- lead oxide (PbO) in Pbcm, orthorhombic, Li_Pb: ML-r2SCAN+rVV10 with HSE06 band edges (remark: further charges may be stable) (-/0) thermodynamic transition level above the valence band edge 0.50 eV
- tantalum zinc germanide (TaZnGe) in P2/m, monoclinic: ML-DFT-r2SCAN formation energy per atom -0.12 eV/atom
- CaGa8SiGe2 in P1, triclinic: ML-DFT-r2SCAN ρ(300 K) 43.2 μΩ-cm
- film of K (110) on fluorite-structured NiSi2 (110): ML-r2SCAN+rVV10 (remark: this method failed a lab check) ideal work of separation (W_sep) 1.21 J/m²
- CH4N8O4 in Pmm2: ML-r2SCAN+rVV10 hole eff. mass 10.1 m_0
- GeTaWS7 in Pm: ML-r2SCAN+rVV10 plasma frequency ω_p 1.78 eV
- bismuth zinc oxide (Bi2ZnO4) in Cc, monoclinic: ML-r2SCAN+rVV10 hole eff. mass 2.49 m_0
- Li2Ga2TeSe3 in C2, monoclinic, Ga_Li: ML-DD-RSH-CAM (remark: further charges may be stable) (0/+) thermodynamic transition level above the valence band edge 2.16 eV
- La2Zr9P26 in R3c: ML-DFT-r2SCAN static k value 23.5
- ruthenium molybdenum selenide (RuMo2Se4) in P-1, triclinic, H_i: ML-DD-RSH-CAM (remark: further charges may be stable) (0/+) thermodynamic transition level above the valence band edge 0.81 eV
- rubidium copper titanium selenide (RbCu3TiSe4) in Amm2, orthorhombic: ML-r2SCAN+rVV10 shear elastic modulus 15.3 GPa
- Co4Zn intermetallic in I4/m, tetragonal, (110) slab: ML-DFT-r2SCAN electron work function 4.34 eV
- Rh(001) on LiGaO2(010) (β-NaFeO2 structure): ML-r2SCAN+rVV10 with HSE06 band edges barrier height Φ_Bn 1.86 eV
- Er2(CN2)NBr in Cmmm, Se on Br's site: ML-DFT-r2SCAN (remark: further charges may be stable; 4f levels left out) (-/0) thermodynamic transition level above the valence band edge 0.62 eV
- EuAg15BeIn7Fe8O32 in P1, triclinic: ML-DFT-HSE06 estimated bandgap 0.95 eV
- (SiO2)0.667(Ta2O5)0.19(ZrO2)0.143 glass: ML-DFT-r2SCAN (remark: a learned potential made the glass) ε_s 8.1
- Rh2ZnGa2 intermetallic in P4/mbm, tetragonal: ML-DFT-r2SCAN plasma frequency ω_p 5.03 eV
- Pt3Sn(111) on ZrO2-ended BaZrO3(001) (cubic perovskite structure): ML-r2SCAN+rVV10 (remark: this method failed a lab check) ideal work of separation (W_sep) 1.17 J/m²
- magnesium palladium oxide (MgPdO3) in R3c, rhombohedral, (11-20) slab: ML-r2SCAN+rVV10 valence band maximum below the vacuum level 6.69 eV
- Au in Fm-3m, cubic, dilute Ag solute: ML-DFT-r2SCAN E_sol relative to the pure solute element -0.20 eV
- Ga14Sb65Se21 glass: ML-r2SCAN+rVV10 (remark: a learned potential made the glass) volumetric mass density 5.79 g/cm3
- thallium lanthanum bromide (TlLaBr4) in C2/c, monoclinic: ML-DFT-HSE06 estimated bandgap 4.29 eV
- ZrW2 on β-Ga2O3(100): ML-r2SCAN with HSE06 band edges (remark: this method failed a lab check) barrier height Φ_Bn 0.23 eV
- Hf0.67Y0.23Ta0.06Al0.04O1.895 glass: ML-r2SCAN with HSE06's shift (remark: a learned potential made the glass; this method failed a lab check) estimated Tauc band gap 5.28 eV